Surrogate-model predictions (not calculations):

KAgCdS2(010) in P2/c, from the bulk band edges; ML-r2SCAN+rVV10; VBM depth below vacuum: 5.2 eV
Rb3Tl3MgBr8 in R-3m; ML-r2SCAN+rVV10; predicted band gap E_g: 3.7 eV
Hf5Ge3 on InAs(110); ML-r2SCAN; specific interfacial energy: 0.3 J/m^2
fcc Pt, dilute Cu dopant; ML-r2SCAN; solution energy referenced to the solute's elemental chemical potential: -0.4 eV
a-Al2O3 covered by crystalline W3Nb; ML-r2SCAN (remark: a learned potential made the glass); work per unit area to separate the interface without relaxation: 2.7 J/m^2
a-ZrO2 covered by Hf3Sn; ML-r2SCAN (remark: a learned potential made the glass); work per unit area to separate the interface without relaxation: 3.2 J/m^2
Gd2Ni2Cl in P21/m; ML-r2SCAN+rVV10; heat of formation: -0.9 eV per atom
Nb3V2NiO12 in P1; ML-PBEsol+U; ε_∞: 7.1